# Predictions of a model fitted to DFT for real and hypothetical materials (not calculations)

[ML-r²SCAN+rVV10 shifted to the HSE06 gap] Zn2KRbSbP [P3m1]: refractive index for 589 nm light polarised parallel to the c-axis = 2.68
[ML-r²SCAN shifted to the HSE06 gap] Ru2Mg4AlH13 [P63/mmc]: refractive index for 589 nm light polarised parallel to the c-axis = 2.28
[ML-r²SCAN shifted to the HSE06 gap] Sb4Pd2O11 [P42/n]: refractive index for 589 nm light polarised parallel to the c-axis = 2.41
[ML-r²SCAN+U shifted to the HSE06 gap] Sc2O3F [Pnnm]: refractive index for 589 nm light polarised parallel to the c-axis = 2.00
[ML-r²SCAN shifted to the HSE06 gap] Al4ZnS7 [Pmn21]: refractive index for 589 nm light polarised parallel to the c-axis = 2.16
[ML-r²SCAN+rVV10 shifted to the HSE06 gap] K2HgSiTe4 [I-42m]: refractive index for 589 nm light polarised parallel to the c-axis = 3.61
[ML-r²SCAN+U+rVV10 shifted to the HSE06 gap] VSnFeCl6 [P312]: refractive index for 589 nm light polarised parallel to the c-axis = 2.10
[ML-r²SCAN+U shifted to the HSE06 gap] Mg3Nd8SrO16 [I4/mmm]: refractive index for 589 nm light polarised parallel to the c-axis = 2.03
[ML-r²SCAN shifted to the HSE06 gap] NaAgSiF6 [P21/c]: refractive index for 589 nm light polarised parallel to the c-axis = 1.43
[ML-r²SCAN+rVV10 shifted to the HSE06 gap] Pb2FeIOF3 [P21/m]: refractive index for 589 nm light polarised parallel to the c-axis = 2.22
[ML-r²SCAN shifted to the HSE06 gap] TlSb3O8 [P-3]: refractive index for 589 nm light polarised parallel to the c-axis = 1.98
[ML-r²SCAN shifted to the HSE06 gap] H2MgSe2O6 [R-3m]: refractive index for 589 nm light polarised parallel to the c-axis = 1.70
[ML-r²SCAN shifted to the HSE06 gap] kotoite-type Mg3B2O6: refractive index for 589 nm light polarised parallel to the c-axis = 1.65
[ML-r²SCAN+rVV10 shifted to the HSE06 gap] C2H2ZnO4 [P43212]: refractive index for 589 nm light polarised parallel to the c-axis = 1.58
[ML-r²SCAN+rVV10 shifted to the HSE06 gap] Tl10AsP3Br4 [Cmce]: refractive index for 589 nm light polarised parallel to the c-axis = 3.68
[ML-r²SCAN shifted to the HSE06 gap] ZrBaF6 [R-3]: refractive index for 589 nm light polarised parallel to the c-axis = 1.55
[ML-r²SCAN+U+rVV10 shifted to the HSE06 gap] CdB2Br8 [C2/c]: refractive index for 589 nm light polarised parallel to the c-axis = 1.93
[ML-r²SCAN shifted to the HSE06 gap] Pd6InScF18 [Cc]: refractive index for 589 nm light polarised parallel to the c-axis = 1.89
[ML-r²SCAN shifted to the HSE06 gap] Ba2NbO4 [P21/c]: refractive index for 589 nm light polarised parallel to the c-axis = 2.12
[ML-r²SCAN shifted to the HSE06 gap] CdAs2O6 [P-31m]: refractive index for 589 nm light polarised parallel to the c-axis = 1.88
[ML-r²SCAN shifted to the HSE06 gap] RbBa3SrU2O15 [P4/mmm]: refractive index for 589 nm light polarised parallel to the c-axis = 1.93
[ML-r²SCAN shifted to the HSE06 gap] Ca2In2S5 [P-3m1]: refractive index for 589 nm light polarised parallel to the c-axis = 2.53
[ML-r²SCAN+rVV10 shifted to the HSE06 gap] ZnBa14P7Br9 [Cmmm]: refractive index for 589 nm light polarised parallel to the c-axis = 2.64
[ML-r²SCAN shifted to the HSE06 gap] PbK [Cmcm]: refractive index for 589 nm light polarised parallel to the c-axis = 3.24